A F monovacancy in rubidium thallium protactinium fluoride (Rb<sub>2</sub>TlPaF<sub>8</sub>) (#119) was studied in ML-r2SCAN with HSE06 band edges (remark: further charges may be stable), where its (0/-) defect level above the top of the valence band equals 4.99 eV.

Within ML-r2SCAN with HSE06 band edges, Hf on W's site in YWO4 (C2/c) (remark: further charges may be stable) is found to have a (0/-) defect level above the top of the valence band of 0.96 eV.

Within ML-DFT-HSE06, a substitutional Sb impurity at the Se site in cesium tin selenide (CsSnSe<sub>3</sub>) (#2) (remark: further charges may be stable) is found to have a (0/-) defect level above the top of the valence band of 1.49 eV.

O on P's site in SrCaCdP2 (Cmc21) was studied in ML-DD-RSH-CAM (remark: further charges may be stable), where its (0/-) defect level above the top of the valence band equals 1.26 eV.

Within ML-r2SCAN+rVV10 with HSE06 band edges, a substitutional N impurity at the S site in zirconium sulfide (ZrS<sub>2</sub>) (#166) (remark: further charges may be stable) is found to have a (0/-) defect level above the top of the valence band of 0.03 eV.

Antisite Sb on the O sublattice in Sb<sub>2</sub>O<sub>3</sub> (#14) was studied in ML-DFT-HSE06 (remark: further charges may be stable), where its (0/-) defect level above the top of the valence band equals 1.92 eV.

Within ML-r2SCAN with HSE06 band edges, As vacancy in HgAl4As4S (R3m) (remark: further charges may be stable) is found to have a (0/-) defect level above the top of the valence band of 1.29 eV.

Within ML-r2SCAN with HSE06 band edges, a substitutional La impurity at the Zn site in magnesium zinc oxide (Mg<sub>4</sub>ZnO<sub>5</sub>) (#12) (remark: further charges may be stable) is found to have a (0/-) defect level above the top of the valence band of 5.35 eV.

A substitutional Mg impurity at the Ga site in gallium aluminum nitride (GaAl<sub>2</sub>N<sub>3</sub>) (#9) was studied in ML-r2SCAN with HSE06 band edges (remark: further charges may be stable), where its (0/-) defect level above the top of the valence band equals 0.95 eV.

Within ML-r2SCAN with HSE06 band edges, a substitutional Cu impurity at the In site in indium fluoride (InF<sub>3</sub>) (#167) (remark: further charges may be stable) is found to have a (0/-) defect level above the top of the valence band of 4.16 eV.

F on O's site in CaMgP2O7 (P-1) was studied in ML-r2SCAN with HSE06 band edges (remark: further charges may be stable), where its (0/-) defect level above the top of the valence band equals 4.66 eV.

Within ML-DFT-HSE06, interstitial N in MgSnN2 (I41/amd) (remark: further charges may be stable) is found to have a (0/-) defect level above the top of the valence band of 1.98 eV.

Within ML-r2SCAN+rVV10 with HSE06 band edges, a substitutional Mg impurity at the In site in silver indium gallium telluride (Ag<sub>2</sub>InGaTe<sub>4</sub>) (#82) (remark: further charges may be stable) is found to have a (0/-) defect level above the top of the valence band of 0.03 eV.

Within ML-DD-RSH-CAM, an O interstitial in SrSO<sub>3</sub> (#11) (remark: further charges may be stable) is found to have a (0/-) defect level above the top of the valence band of 3.85 eV.

A substitutional N impurity at the S site in SrBaGe<sub>3</sub>S<sub>11</sub> (#2) was studied in ML-DFT-HSE06 (remark: further charges may be stable), where its (0/-) defect level above the top of the valence band equals 1.30 eV.

Within ML-DFT-HSE06, an As monovacancy in Al<sub>26</sub>ZnAs<sub>26</sub>Te (#216) (remark: further charges may be stable) is found to have a (0/-) defect level above the top of the valence band of 1.44 eV.

Within ML-r2SCAN with HSE06 band edges, antisite As on the Cs sublattice in Cs<sub>4</sub>KSiBiAs<sub>2</sub> (#11) (remark: further charges may be stable) is found to have a (0/-) defect level above the top of the valence band of 0.84 eV.

Within ML-DD-RSH-CAM, a substitutional Ti impurity at the Ta site in copper tantalum niobium selenide (Cu<sub>6</sub>TaNbSe<sub>8</sub>) (#216) (remark: further charges may be stable) is found to have a (0/-) defect level above the top of the valence band of 0.59 eV.

Antisite Mg on the Sn sublattice in Mg<sub>5</sub>ReSi<sub>2</sub>Sn<sub>2</sub>N<sub>11</sub> (#2) was studied in ML-DFT-HSE06 (remark: further charges may be stable), where its (0/-) defect level above the top of the valence band equals 0.68 eV.

Within ML-r2SCAN+rVV10 with HSE06 band edges, a substitutional Cr impurity at the In site in indium sulfide (In<sub>2</sub>S<sub>3</sub>) (#109) (remark: further charges may be stable) is found to have a (0/-) defect level above the top of the valence band of 2.00 eV.

Within ML-DD-RSH-CAM, a Se monovacancy in Al<sub>3</sub>LiAs<sub>2</sub>Se<sub>2</sub> (#115) (remark: further charges may be stable) is found to have a (0/-) defect level above the top of the valence band of 2.36 eV.

A Zn-on-B antisite defect in orthorhombic ZnB2O4 (Pnma) was studied in ML-r2SCAN with HSE06 band edges (remark: further charges may be stable), where its (0/-) defect level above the top of the valence band equals 1.63 eV.

Within ML-r2SCAN+rVV10 with HSE06 band edges, antisite Se on the Cl sublattice in AlSb<sub>2</sub>Se<sub>4</sub>Cl (#12) (remark: further charges may be stable) is found to have a (0/-) defect level above the top of the valence band of 0.13 eV.

A substitutional Al impurity at the Si site in SiO<sub>2</sub> (#154) was studied in ML-DFT-HSE06 (remark: further charges may be stable), where its (0/-) defect level above the top of the valence band equals 1.33 eV.